Crystal & Theory & Remark & Predicted Tauc gap [eV] \\
\hline
melt-quenched amorphous Te$_{0.49}$Bi$_{0.37}$Hf$_{0.11}$Si$_{0.03}$O$_{1.81}$ & ML-r2SCAN with HSE06's shift & a learned potential made the glass; this method failed a lab check & 3.61 \\